Machine-learning estimates, not calculations

[ML-r2SCAN+rVV10] Sr-terminated SrMoO3(001) (cubic perovskite type)/Mo(110) interface (remark: this method has passed no lab check, and failed one on pairs that react): work of separation = 1.29 J/m²
[ML-r2SCAN+rVV10] PtSe2(0001) (P-3m1) on an Au(110) (Fm-3m) substrate: work of separation = 1.05 J/m²
[ML-r2SCAN+rVV10] TaSi2(10-10) (P6422) on a MnAl(001) (P4/mmm) substrate: work of separation = 3.75 J/m²
[ML-r2SCAN+rVV10] CoB(210) (Pnma) on a HfSe3(001) (P21/m) substrate (remark: this method failed a lab check: work of separation): work of separation = 0.97 J/m²
[ML-r2SCAN+rVV10] TbZn(100) (Pm-3m) on a BAs(100) (F-43m) substrate (remark: this method failed a lab check: work of separation): work of separation = 3.13 J/m²
[ML-r2SCAN+rVV10] MgB2(10-10) (P6/mmm) on a TaAs2(20-1) (C2/m) substrate: work of separation = 2.4 J/m²
[ML-r2SCAN+rVV10] Rh(111) (Fm-3m) on a SiO2(101) (P41212) substrate (remark: this method failed a lab check: work of separation): work of separation = 2.09 J/m²
[ML-r2SCAN+rVV10] Fd-3m C(100) on Pca21 ZrO2(100): work of separation = 2.73 J/m²